Surrogate-model predictions

[estimated r2SCAN+rVV10] R-3m As(0001) on P21/c BaO2H2(001) (remark: this method failed a lab check: work of separation): ideal work of separation (W_sep) = 0.33 J/m2
[estimated r2SCAN+rVV10] Fm3̄m PbS(100) grown on Fd3̄m ZnFe₂O₄(100): ideal work of separation (W_sep) = 1.2 J/m2